Surrogate-model predictions

ML-HSE06 predicts that the As_Ga-Be_i pair in wurtzite GaN in P63mc has a binding energy of the 0 complex of 1.45 eV.
ML-estimated HSE06 predicts that the first-neighbour pair formed by the N vacancy and Sn at a site normally held by Al in wurtzite AlN in P63mc has a binding energy for Sn_Al(-1) + v_N(-1) → Sn_Al–v_N(-2) of 2.97 eV.
ML-estimated HSE06 predicts that a C_i interstitial beside As in place of one O atom in α-quartz SiO2 has a charge-conserving binding energy for As_O(-1) + C_i(0) → As_O–C_i(-1) of 1.88 eV.
ML-predicted HSE06 predicts that silver at a carbon site paired with interstitial beryllium in 4H-SiC in P63mc has an energy gain upon Ag_C(-1) + Be_i(+2) → Ag_C–Be_i(+1) of 2.57 eV.
ML-estimated HSE06 predicts that the K_Hf-Ti_Hf complex in m-HfO2 has a binding energy (Fermi level at the host's own trapped hole's level) of 0.68 eV.
ML-HSE06 predicts that the first-neighbour pair formed by one Fe atom in an interstitial position and one Mo atom in place of a host Sr atom in tetragonal SrTiO3 has an energy lowering upon pairing, Mo_Sr(+3) + Fe_i(+1) → Mo_Sr–Fe_i(+4) of 0.41 eV.
ML-estimated HSE06 predicts that a single Zr atom replacing Al adjacent to Ni at an interstitial site in zinc-blende AlAs has an energy gain upon Zr_Al(+1) + Ni_i(0) → Zr_Al–Ni_i(+1) of 0.26 eV.
estimated HSE06 predicts that Cu on the Zr site next to a Mn_Zr substitution in HfZrO4 in Pc (an ordered alloy) has an energy gain upon Cu_Zr(-3) + Mn_Zr(-2) → Cu_Zr–Mn_Zr(-5) of -0.59 eV.
ML-predicted HSE06 gives B on Ga's site next to F on P's site in zinc-blende GaP in F-43m a neutral-state association energy of 0.64 eV.
estimated HSE06 predicts that the nearest-neighbour pair of one C atom in place of a host O atom and I occupying one O site in wurtzite ZnO in P63mc has a neutral complex dissociation energy of 1.39 eV.
ML-estimated HSE06 predicts that the La_i defect and the Cu-on-La substitution side by side in hexagonal La2O3 has a fixed-charge binding energy for Cu_La(-1) + La_i(+3) → Cu_La–La_i(+2) of 1.74 eV.
estimated HSE06 predicts that Mn at an In site paired with interstitial Na in bixbyite In2O3 has an energy gain upon Mn_In(+1) + Na_i(+1) → Mn_In–Na_i(+2) of -0.25 eV.
surrogate HSE06 gives the Be_In-Li_In pair in ZB InP a binding energy (positive if they attract) (between neutral defects) of 0.55 eV.
surrogate HSE06 gives one Mg atom in place of a host Y atom with substitutional F on the O site as its nearest neighbour in bixbyite Y2O3 a stabilization energy of the pair in F_O(+1) + Mg_Y(-1) → F_O–Mg_Y(0) of 0.66 eV.
surrogate HSE06 predicts that B on Zn's site next to P on Zn's site in InGaZnO4 in P2/m (an ordered alloy) has a binding energy evaluated at the conduction band's bottom of 0.22 eV.
ML-predicted HSE06 gives Si in place of one Sn atom paired with a V_Sn vacancy in rutile SnO2 a binding energy when E_F lies at the conduction band's bottom of 0.82 eV.
estimated HSE06 gives C on O's site next to interstitial Na in α-Al2O3 a binding energy (positive if they attract) (C_O(+6) + Na_i(+1) → C_O–Na_i(+7)) of -1.94 eV.
ML-predicted HSE06 predicts that the V_O defect adjacent to Ti substituting for Ge in quartz-type GeO2 has a stabilization energy of the pair in Ti_Ge(0) + v_O(0) → Ti_Ge–v_O(0) of -0.41 eV.